In place of calculations or measurements, all entries below give a machine-learned model's estimate of what the named method would yield. Some random noise has been added.

This section concerns the defect in germanium made by adding W at an interstitial site to the Sb3V cluster, whose neutral-interstitial binding energy in ML-estimated HSE06 is 2.2 eV.
For the Na_i defect bound to the dopant-decorated vacancy Ga4V in silicon (remark: all defects neutral), the ML-estimated HSE06 stepwise interstitial binding energy is 1.86 eV.
Entry for the AlV cluster in Si (Fd-3m) with a single B interstitial attached: ML-estimated HSE06 sequential binding energy (energy with which the preformed neutral cluster holds one further neutral interstitial) = 5.8 eV.
For an extra H atom between lattice sites and Cd on a host lattice site in adjacent positions in the Si (Fd-3m) lattice, the defect-pair binding energy (all species neutral, positive for attraction) expected from ML-estimated HSE06 is about 2.29 eV.
According to ML-estimated HSE06, the neutral complex binding energy for substitutional Na on the Si site next to one S atom in an interstitial position in SiGe equals 2.4 eV.
When substitutional P in the first coordination shell of the Fe interstitial in Ge (Fd-3m) is treated with ML-estimated HSE06, the defect-pair binding energy (all species neutral, positive for attraction) is 0.82 eV.
